ML estimates for real and hypothetical materials.

* La4AgAl3 intermetallic (P4/mmm, #123): ML-r2SCAN interband ε2 (1 eV) 42.5
* GdAuPt2 intermetallic (P2_1/m, #11): ML-r2SCAN interband ε2 (1 eV) 28.4